Surrogate-model predictions for materials that may not exist (not simulated directly)

[ML-DFT-r2SCAN] amorphous In53Zn32Hf10Sn5 oxide (remark: a learned potential made the glass): static relative permittivity = 16
[ML-r2SCAN+U] LiMn4O8 (Cm): effective mass of holes = 5 m_e
[ML-DFT-r2SCAN] interface between LaRh3 and 4H-SiC (0001): specific interfacial energy = 0.6 J/m2
[ML-DFT-r2SCAN] CuMnNb6 (I4/mmm): E_f = 0.1 eV per atom
[ML-r2SCAN+rVV10] bilayer CoBr3 (remark: this method failed a lab check): work of adhesion = 0.22 J/m2
[ML-r2SCAN+rVV10] Se4SiZn2 (I-4), temperature: 300: isotopically pure average lattice thermal conductivity at 300 K (r2SCAN, BTE) = 8 W/m-K
[ML-DFT-HSE06] Zn3(HVO4)(SeO3)2·H2O (P-1), (011) surface, from the bulk band edges: E_vac − E_VBM = 8.0 eV
[ML-DFT-r2SCAN] CdNpO6Ra2 (Fm-3m): CBM effective mass = 16 m_e
[ML-HSE06 + spin-orbit coupling] GaAs/Al0.75Ga0.25Sb on GaAs(001) (remark: this method failed a lab check): conduction-band edge of Al0.75Ga0.25Sb above that of GaAs = 0.0 eV
[ML-DFT-r2SCAN] C3In4 (R-3m), (11-20) facet: surface energy γ = 0.9 J/m2
[ML-r2SCAN+U] FeGd2O14S2Te2 (P-1): estimated bandgap energy = 3.2 eV
[ML-r2SCAN+rVV10 with HSE06 band edges] I4/mcm Ta2Si(101) on R-3m RbSmSe2(11-20) (remark: this method failed a lab check; 4f levels left out): electron injection barrier = 0.4 eV